Values estimated by a neural network for possibly hypothetical materials.

With ML-r2SCAN+rVV10 with HSE06 band edges, we obtain for monolayer ZrNCl on Td-WTe2 (remark: this method failed a lab check) a Schottky barrier height for electrons of 0.21 eV.
With ML-r2SCAN+rVV10 with HSE06 band edges, we obtain for monolayer SnSe on graphite (remark: this method failed a lab check) a Schottky barrier height for electrons of 1.34 eV.
With ML-r2SCAN+rVV10 with HSE06 band edges, we obtain for monolayer MoSSe (Se side down) on TaN(110) (remark: this method failed a lab check) a Schottky barrier height for electrons of 0.61 eV.
Calculations on 1L-PtTe₂ in contact with Rh (110) with ML-r2SCAN+rVV10 with HSE06 band edges (remark: this method failed a lab check) yield a Schottky barrier height for electrons of 1.03 eV.
With ML-r2SCAN+rVV10 with HSE06 band edges, we obtain for 1L-SnS in contact with RhTe₂ (remark: this method failed a lab check) a Schottky barrier height for electrons of 1.53 eV.
Calculations on 1L-ZrSe₂ in contact with Ir (100) with ML-r2SCAN+rVV10 with HSE06 band edges (remark: this method failed a lab check) yield a Schottky barrier height for electrons of 0.50 eV.
Calculations on monolayer MoTe2 on Zr(0001) with ML-r2SCAN+rVV10 with HSE06 band edges (remark: this method failed a lab check) yield a Schottky barrier height for electrons of 0.58 eV.
With ML-r2SCAN+rVV10 with HSE06 band edges, we obtain for 1L-InSe in contact with TiN (110) (remark: this method failed a lab check) a Schottky barrier height for electrons of 0.64 eV.
Calculations on monolayer HfS2 on VN(100) with ML-r2SCAN+rVV10 with HSE06 band edges (remark: this method failed a lab check) yield a Schottky barrier height for electrons of 0.26 eV.
Calculations on 1L-WSe₂ in contact with Ti (0001) with ML-r2SCAN+rVV10 with HSE06 band edges (remark: this method failed a lab check) yield a Schottky barrier height for electrons of 0.75 eV.
Calculations on 1L-MoSe₂ in contact with Td-MoTe₂ with ML-r2SCAN+rVV10 with HSE06 band edges (remark: this method failed a lab check) yield a Schottky barrier height for electrons of 0.94 eV.
With ML-r2SCAN+rVV10 with HSE06 band edges, we obtain for 1L-BiOI in contact with In (101) (remark: this method failed a lab check) a Schottky barrier height for electrons of -0.44 eV.